Machine-learning estimates for possibly hypothetical materials.

[ML-r2SCAN with hybrid band edges] interface between Y0.9Ti0.1O1.55 and Si (remark: a learned potential made the glass; this method failed a lab check): CBO (insulator relative to the semiconductor) = 1.6 eV
[ML-r2SCAN with hybrid band edges] interface between Al0.8P0.2O1.7 and Ge (remark: a learned potential made the glass; this method failed a lab check): CBO (insulator relative to the semiconductor) = 3.5 eV
[ML-r2SCAN with hybrid band edges] interface between HfSrO3 and InAlAs2 (remark: a learned potential made the glass; this method failed a lab check): CBO (insulator relative to the semiconductor) = 1.8 eV
[ML-r2SCAN with hybrid band edges] interface between Zr0.8Ba0.2O1.8 and MoS2 monolayer (remark: a learned potential made the glass; this method failed a lab check): CBO (insulator relative to the semiconductor) = 2.8 eV
[ML-r2SCAN with hybrid band edges] amorphous La2Zr2O7 on 4H-SiC (remark: a learned potential made the glass; this method failed a lab check): CBO (insulator relative to the semiconductor) = 0.3 eV
[ML-r2SCAN with hybrid band edges] interface between La0.9Zr0.1O1.33N0.15 and GaN (remark: a learned potential made the glass; this method failed a lab check): CBO (insulator relative to the semiconductor) = 1.3 eV
[ML-r2SCAN with hybrid band edges] interface between Hf0.6Mg0.4O1.6 and Ga2AsP (remark: a learned potential made the glass; this method failed a lab check): CBO (insulator relative to the semiconductor) = 1.8 eV
[ML-r2SCAN with hybrid band edges] interface between AlPO4 and Si (remark: a learned potential made the glass; this method failed a lab check): CBO (insulator relative to the semiconductor) = 3.0 eV